A fitted model's guesses for real and hypothetical materials (not calculations)

tetragonal LuAc2InThO4W [P4/nmm, No. 129] by ML-HSE06 hybrid DFT -> E_form -2.49 eV/atom
Tb2NiCu [Amm2] by ML-r2SCAN meta-GGA -> E_form -0.32 eV/atom